Rough figures, taken from calculations and perturbed at random.

We consider Pt migration by the interstitial mechanism in CaF2 (Fm-3m, fluorite-type, charge 0), for which the approximate HSE migration barrier for 3D diffusion is about 0.9 eV.
The migration barrier for 3D diffusion that approximate r²SCAN assigns to vacancy-mediated germanium diffusion on the platinum sublattice in fcc platinum is about 0.9 eV.
Approximate r²SCAN puts the migration barrier within the (0 0 1) plane for interstitial nickel diffusion in wurtzite aluminium nitride (q = 0) at 0.8 eV.
Note on interstitial aluminum diffusion in monoclinic zirconium oxide (q = +3): migration barrier within the (1 0 0) plane with approximate HSE is 2.24 eV.
If approximate r²SCAN is used for interstitial gallium diffusion in 3C-carborundum (q = +3), the resulting migration barrier for 3D diffusion is 2.80 eV.
As for interstitial boron diffusion in tetragonal stannous oxide (q = +1) (remark: r2SCAN's barrier changed by +0.57 eV from the smaller supercell to the larger, so it may not be converged in the cell's size), the migration barrier within the (0 0 1) plane with approximate r²SCAN comes out at about 1.56 eV.
For interstitial iron diffusion in corundum aluminium oxide (q = +3, unpaired electrons: 1) (remark: 1 of the search's elastic bands or relaxations gave no result, which could hide a lower path; If the spin changes on the way, to 3 unpaired electrons, the barrier in r2SCAN in the smaller cell could be as low as 3.35 eV; If the spin changes on the way, to 5 unpaired electrons, the barrier in r2SCAN could be as low as 2.87 eV; In HSE06 the form with 5 unpaired electrons is 0.38 eV lower, and its own barrier is 2.80 eV), the ΔE_m ([0 0 1] direction) at the approximate r²SCAN level of theory is 4.0 eV.
For Si migration by the vacancy mechanism in BAs (F-43m, zinc-blende, on B's site, paired with a vacancy of B, charge -2), approximate r²SCAN gives the migration barrier for 3D diffusion as 3.1 eV.
According to approximate r²SCAN, the migration barrier for 3D diffusion for vacancy-mediated calcium diffusion on the zinc sublattice in zinc-blende ZnS (q = -2) (remark: The r2SCAN search in 216 sites also met a path whose top is at only about 1.3 eV) equals about 1.59 eV.
Question: For vacancy-mediated indium diffusion on the zinc sublattice in zinc-blende ZnTe (q = -1), what is the migration barrier for 3D diffusion in approximate r²SCAN? Answer: 1.1 eV.
For interstitial calcium diffusion in corundum aluminium oxide (q = +2), approximate r²SCAN gives the migration barrier for 3D diffusion as 3.3 eV.
For interstitial boron diffusion in 3C-carborundum (q = +1) (remark: The lowest form's or the saddle's largest moves, in the smaller cell and then in HSE06, add up to over 0.8 Å, so HSE06's value is less sure), the migration barrier for 3D diffusion expected from approximate HSE is 0.88 eV.
The approximate HSE functional places the migration barrier for 3D diffusion for vacancy-mediated carbon diffusion on the oxygen sublattice in rock-salt magnesia (q = -2) at 4.79 eV.
Here the migration barrier within the (0 0 1) plane for interstitial phosphorus diffusion in hexagonal boron nitride (q = +1, unpaired electrons: 2) is given by approximate r²SCAN as about 0.1 eV.
For the migration barrier for 3D diffusion of vacancy-mediated germanium diffusion on the copper sublattice in fcc copper, approximate r²SCAN yields about 0.58 eV.
The table lists the approximate r²SCAN migration energy along at least the [1 2 0] direction for vacancy-mediated arsenic diffusion on the silicon sublattice in 4H-carborundum (q = +1) (remark: The program warned of excitonic_instability at the lowest form or on the highest hop, so an electronic state may not be the lowest; At the highest saddle the closed shell isn't the lowest electronic state; If the spin changes on the way, to 2 unpaired electrons, the barrier in r2SCAN could be as low as 5.51 eV) as about 6.40 eV.
If you need the ΔE_m ([0 0 1] direction) for Na migration by the interstitial mechanism in HfO2 (Pca21, polar orthorhombic, charge +1) (remark: 2 of the search's elastic bands or relaxations gave no result, which could hide a lower path), approximate HSE gives 2.2 eV.
